V2MoAl [P4/mmm]
functional: ML-DFT-r2SCAN
interband ε2 (3 eV): 24.1

Ge3Au [P21/m]
functional: ML-DFT-r2SCAN
interband ε2 (3 eV): 19.8

Cr2RuRh9 [P4/mmm]
functional: ML-DFT-r2SCAN
interband ε2 (3 eV): 19.7

Sr2AlCu3Sb4 [P-4m2]
functional: ML-DFT-r2SCAN
interband ε2 (3 eV): 16.7

RaRhPdAs2 [I-4m2]
functional: ML-DFT-r2SCAN
interband ε2 (3 eV): 7.14

Sc2Co3Ir [R-3m]
functional: ML-DFT-r2SCAN
interband ε2 (3 eV): 15.8

La5PdCo4 [P4/mmm]
functional: ML-DFT-r2SCAN
interband ε2 (3 eV): 14.0

Hf5Cu4 [I4/mmm]
functional: ML-DFT-r2SCAN
interband ε2 (3 eV): 14.6

CaMg4Ni2 [P42/mnm]
functional: ML-DFT-r2SCAN
interband ε2 (3 eV): 8.6

Ti2TcOs [Fm-3m]
functional: ML-DFT-r2SCAN
interband ε2 (3 eV): 27.4

Mg2Sc10Mn2N13 [P4/nmm]
functional: ML-DFT-r2SCAN
interband ε2 (3 eV): 5.78

Sc6Ru5 [Immm]
functional: ML-DFT-r2SCAN
interband ε2 (3 eV): 14.1